# Predictions of a model fitted to DFT for possibly hypothetical materials (not simulated directly)

Task: estimate the ML-r2SCAN result for amorphous SiO<sub>2</sub>/HfO<sub>2</sub> with a mixed-oxide dipole layer (50% Be, 50% Yb) (remark: a learned potential made the glass; this method failed a lab check; the HfO2 is largely crystalline).
Answer: threshold shift -0.139 V

Task: estimate the ML-optB86b-vdW result for Li4Cd2SiGeTe8 in I-42m.
Answer: predicted band gap 0.64 eV

Task: estimate the ML-r2SCAN result for Fe<sub>73</sub>P<sub>16</sub>Ni<sub>11</sub> metallic glass (remark: a learned potential made the glass; the modulus is about 15% above a fully relaxed glass's).
Answer: Young's modulus 144 GPa

Task: estimate the ML-HSE06 result for InAl<sub>2</sub>TiBa<sub>2</sub>SiP<sub>7</sub> in P-1.
Answer: predicted band gap 1.30 eV

Q: What does ML-r2SCAN give for a (110)-oriented Sn<sub>3</sub>Y surface in Pm-3m?
A: The surface energy is 0.53 J/m2.

Q: What does ML-HSE06 + spin-orbit coupling give for the HgCdSe (Hg content 43.75%)/In<sub>0.125</sub>Al<sub>0.125</sub>Ga<sub>0.75</sub>As heterojunction grown on InAs(110) (remark: this method failed a lab check)?
A: The electron barrier from the first layer into the second is 0.22 eV.

Task: estimate the ML-r2SCAN result for Hf<sub>3</sub>Pd on a-HfSiO<sub>4</sub> (remark: a learned potential made the glass; this method failed a lab check).
Answer: effective work function 3.91 eV

Q: What does ML-r2SCAN give for Sr4Ni3O10 in P21/c?
A: The shear modulus is 55 GPa.

Task: estimate the ML-r2SCAN+rVV10 result for C2/c CaAl4O7(100) on C2/m Sb2AsS2(20-1) (remark: this method failed a lab check).
Answer: work of separation 0.42 J/m²

Task: estimate the ML-r2SCAN with HSE06 band edges result for an oxygen self-interstitial (O<sub>i</sub>) in sulfur trioxide in P-1 (at the allowed chemical potentials that minimize its formation energy) (remark: further charges may be stable).
Answer: formation energy with Fermi level in mid gap 2.41 eV

Q: What does ML-r2SCAN give for Ni<sub>50</sub>La<sub>42</sub>P<sub>8</sub> metallic glass (remark: a learned potential made the glass)?
A: The formation energy is -0.43 eV/atom.

Task: estimate the ML-r2SCAN with HSE06 band edges result for the GaN (0001)–Ti<sub>5</sub>Sn<sub>3</sub> interface (remark: this method failed a lab check).
Answer: electron barrier 0.31 eV